These calculated values have been blurred a little, so none is exact

- wurtzite AlN in P63mc, Ti on Al's site next to Zr on Al's site: approximate HSE (0/+1) donor level below the conduction band 1.7 eV
- alpha-quartz silica in P3221, nearest-neighbor Zr_Si–Al_Si pair: approximate HSE (remark: the host may rearrange around Al_Si–Zr_Si(+1)) (0/+1) donor level below the conduction band 7.64 eV
- m-hafnium oxide, nearest-neighbor Sn_Hf–Sn_Hf pair: approximate HSE (-2/0) transition level below the conduction band 1.31 eV
- diamond cubic silicon, nearest-neighbor Se_Si–Pt_Si pair: approximate HSE (0/+1) donor level below the conduction band 0.55 eV